# Neural-network predictions for possibly hypothetical materials (not simulated directly)

We ran ML-r2SCAN+rVV10 on amorphous Ge₃₄Se₄₄S₂₂ (at.%) (remark: a learned potential made the glass) and found that its Young modulus is 18 GPa.
We ran ML-r2SCAN+rVV10 with HSE06 band edges on a Zn(10-10) contact to single-layer SnS (remark: this method failed a lab check) and found that its n-type Schottky barrier is 0.9 eV.